Approximate values: calculated results with some random noise added.

Evaluating the interface segregation energy with respect to a bulk-like site in AlN for interstitial Cu at the AlN/GaN(0001) interface (2.85·10¹⁴ at./cm²) with approximate r²SCAN gives -0.53 eV.
Approximate HSE predicts the interface segregation energy E_seg with respect to bulk Si for Be in place of Ge or Si at the interface of Ge on Si(111) (1.95×10¹⁴ per cm²) to be about -1.28 eV.
As for Sn substituting for Ge or Si at the Si0.75Ge0.25/Si(001) heterointerface (1.69·10¹⁴ at./cm²) (remark: the alloy is an ordered stand-in), the interface segregation energy E_seg with respect to bulk Si with approximate r²SCAN comes out at about 0.0 eV.
The approximate HSE interface segregation energy with respect to a bulk-like site in In0.5Ga0.5P for Se in place of P at the interface of In0.5Al0.5P on In0.5Ga0.5P(001) (1.55×10¹⁴ per cm²) is about 0.04 eV.
For substitutional C on Ge or Si sites at the Ge/Si0.25Ge0.75(001) interface (1.59·10¹⁴ at./cm²) (remark: the alloy is an ordered stand-in), the interface segregation energy with respect to a bulk-like site in Si0.25Ge0.75 expected from approximate r²SCAN is 0.03 eV.
In this work, the interface segregation energy E_seg with respect to bulk Ge for Te in place of Ge at the interface of GaAs on Ge(001) (1.55×10¹⁴ per cm²) at the approximate HSE level is about -0.35 eV.
Here the interface segregation energy with respect to a bulk-like site in Si0.5Ge0.5 for Al substituting for Ge or Si at the Si0.5Ge0.5/Si(110) heterointerface (1.19·10¹⁴ at./cm²) (remark: the alloy is an ordered stand-in) is given by approximate r²SCAN as about 0.06 eV.
Our approximate r²SCAN estimate of the interface segregation energy with respect to a bulk-like site in Si0.5Ge0.5 for Te substituting for Ge or Si at the Si0.5Ge0.5/Si(001) heterointerface (1.69·10¹⁴ at./cm²) (remark: the alloy is an ordered stand-in) is about -0.08 eV.
With approximate HSE, the interface segregation energy with respect to a bulk-like site in GaAs for an interstitial hydrogen impurity at the film-substrate interface of GaAs on Ge(001) (1.55·10¹⁴ at./cm²) (remark: another sort of site lies lower) is -0.46 eV.
Property: interface segregation energy E_seg with respect to bulk Si; system: an interstitial oxygen impurity at the film-substrate interface of Si0.75Ge0.25 on Si(001) (1.69·10¹⁴ at./cm²) (remark: the alloy is an ordered stand-in; a nearly equal site gives another shift); approximate r²SCAN value: -0.06 eV.
In the approximate HSE description of substitutional S on the As site at the Al0.25Ga0.75As/GaAs(001) interface (1.56·10¹⁴ at./cm²), the interface segregation energy with respect to a bulk-like site in Al0.25Ga0.75As is 0.00 eV.
Property: interface segregation energy E_seg with respect to bulk Si; system: the Ge/Si(110) heterojunction with Ga on an interfacial Ge or Si site (0.8·10¹⁴ at./cm²); approximate r²SCAN value: about -0.48 eV.
Method: approximate HSE; property: interface segregation energy with respect to a bulk-like site in In0.5Ga0.5P; structure: substitutional Zn on the Al, Ga or In site at the In0.5Al0.5P/In0.5Ga0.5P(001) heterointerface (1.55·10¹⁴ at./cm²); value: 0.05 eV.
[approximate HSE] The interface segregation energy with respect to a bulk-like site in Si0.75Ge0.25 for O as an interstitial at the interface of Si0.75Ge0.25 on Si(110) (1.19×10¹⁴ per cm²) (remark: the alloy is an ordered stand-in) is -0.01 eV.
For N in place of As at the interface of In0.5Al0.5As on In0.5Ga0.5As(001) (1.44×10¹⁴ per cm²), we find the approximate r²SCAN interface segregation energy with respect to a bulk-like site in In0.5Al0.5As to be about -0.04 eV.
The predicted interface segregation energy E_seg with respect to bulk Si for Mg in place of Ge or Si at the interface of Si0.75Ge0.25 on Si(110) (1.19×10¹⁴ per cm²) (remark: another sort of site lies lower; the alloy is an ordered stand-in), using approximate r²SCAN, is -0.19 eV.
According to approximate r²SCAN, the interface segregation energy with respect to a bulk-like site in Si0.75Ge0.25 for Te in place of Ge or Si at the interface of Si0.75Ge0.25 on Si(110) (1.19×10¹⁴ per cm²) (remark: the alloy is an ordered stand-in) equals about 0.0 eV.
